Task: estimate the ML-GW (G0W0@r²SCAN) result for PbBi2(P2O7)2 (P-1).
Answer: estimated bandgap energy 6.3 eV

Task: estimate the ML-HSE06+D3 result for BiInO3 (R-3).
Answer: estimated bandgap energy 3.8 eV

Q: What does ML-G0W0 with spin-orbit coupling give for BaSr2Ca2Ge2N6 (C2/c)?
A: The estimated bandgap energy is 3.2 eV.

Task: estimate the ML-hybrid DFT (HSE06) result for K3Ba8Sr2I23 (P-1).
Answer: estimated bandgap energy 4.6 eV

Task: estimate the ML-hybrid DFT (HSE06) result for Sr4Mg2Sc3As3C3 (P4/mmm).
Answer: estimated bandgap energy 0.0 eV

Q: What does ML-hybrid DFT (HSE06) give for CsLaGeS4 (P21)?
A: The estimated bandgap energy is 3.5 eV.

Task: estimate the ML-hybrid DFT (HSE06) result for K2CrH2F8 (P21/c).
Answer: estimated bandgap energy 3.3 eV

Q: What does ML-hybrid DFT (HSE06) give for Lu6GeSi2Se3 (R-3m)?
A: The estimated bandgap energy is 0.0 eV.

Q: What does ML-hybrid DFT (HSE06) give for LaCe2MnAlS7 (P63)?
A: The estimated bandgap energy is 2.9 eV.

Q: What does ML-G0W0 with spin-orbit coupling give for Tl3Zn3W3BrO13 (P-1)?
A: The estimated bandgap energy is 5.2 eV.

Task: estimate the ML-hybrid DFT (HSE06) result for Mn3CoSe4O16F4 (P21212).
Answer: estimated bandgap energy 2.7 eV

Task: estimate the ML-hybrid DFT (HSE06) result for AgRb3Br8 (I4/m).
Answer: estimated bandgap energy 1.1 eV

Task: estimate the ML-hybrid DFT (HSE06) result for C7H13Cl3SnN2 (Cc).
Answer: estimated bandgap energy 4.4 eV

Q: What does ML-hybrid DFT (HSE06) give for Na4FeMo3O12 (P-1)?
A: The estimated bandgap energy is 2.6 eV.

Task: estimate the ML-hybrid DFT (HSE06) result for AgCu4O8 (Cm).
Answer: estimated bandgap energy 0.2 eV

Task: estimate the ML-hybrid DFT (HSE06) result for Ba6Sr4Ti5Te20 (Cmc21).
Answer: estimated bandgap energy 1.0 eV

Q: What does ML-hybrid DFT (HSE06) give for SrZn3Hg2F12 (P21/c)?
A: The estimated bandgap energy is 4.2 eV.

Task: estimate the ML-hybrid DFT (HSE06) result for Y3Ir8Zn (R3m).
Answer: estimated bandgap energy 0.0 eV

Task: estimate the ML-hybrid DFT (HSE06) result for NiRhTe (P-62m).
Answer: estimated bandgap energy 0.0 eV

Q: What does ML-hybrid DFT (HSE06) give for Y7Sc10Ga3SbN21 (P3m1)?
A: The estimated bandgap energy is 0.6 eV.

Q: What does ML-hybrid DFT (HSE06) give for Ba3MnRh2F18 (I4cm)?
A: The estimated bandgap energy is 1.6 eV.

Task: estimate the ML model of an optimally tuned hybrid with spin-orbit coupling result for Cs4Hg3Cd3Te6S2 (C2).
Answer: estimated bandgap energy 2.4 eV

Q: What does ML-HSEsol give for Sr2Bi2O5 (Pbam)?
A: The estimated bandgap energy is 2.8 eV.

Task: estimate the ML-hybrid DFT (HSE06) result for Ba3Sc2O5I2 (Cm).
Answer: estimated bandgap energy 4.7 eV